crystal  symmetry  theory  surface energy σ [J m⁻²]
(110)-oriented Fe6Pd2B surface  Fm-3m  ML-r2SCAN  2.06